Estimates, from a fitted model

ML-estimated static relative permittivity
TbTlS2 = 23.3
Sr5Ta0.9Nb3.1O15 = 40.4
Te4CuBi2 = 71
AgCl₂K₅O₁₂S₄ = 6.2
Nb₃YO₆F₆ = 21.9
ZnGd₂Ba₂Si₄O₁₄ = 10.1
Cd₀.₈Fe₀.₂Te = 11.5
Zr₀.₇₅Ti₀.₂₅SiO₄ = 13.7